At the ML-r2SCAN level, Ba₃Sc₃TaO₁₁ (No. 20) shows an E_form of -3.31 eV per atom.
At the ML-r2SCAN level, AgGaAl₄S₈ (No. 111) shows an E_form of -1.05 eV per atom.